1L-PdSe$_{2}$/NbSe$_{2}$ interface; ML-r2SCAN+rVV10 with HSE06 band edges (remark: this method failed a lab check); electron barrier: 1.71 eV
melt-quenched amorphous 85.7TeO$_{2}$–14.3Ta$_{2}$O$_{5}$ (mol%); ML-r2SCAN with HSE06's shift (remark: a learned potential made the glass; this method failed a lab check); estimated Tauc gap: 3.68 eV
pyrochlore Lu$_{2}$Mn$_{2}$O$_{7}$; ML-r2SCAN+U+rVV10; estimated band gap: 1.77 eV
Sc11PtN6O6 in Immm; ML-DFT (r2SCAN); bulk modulus: 196 GPa
La$_{9}$Al$_{9}$Zn$_{2}$Fe$_{3}$Ag$_{4}$ in P-62m, #189; ML-DFT (r2SCAN); formation energy: -0.32 eV/atom
Mg6VCd3Fe2Se12 in I-4; ML-r2SCANh; static dielectric constant: 7.9
RhBi on GaN(000-1); ML-DFT (r2SCAN); interface energy: 1.72 J/m²
monoclinic NiWO$_{4}$(120) covered by B1 KF(100); ML-r2SCAN+rVV10 (remark: this method failed a lab check); work of separation: 0.54 J/m²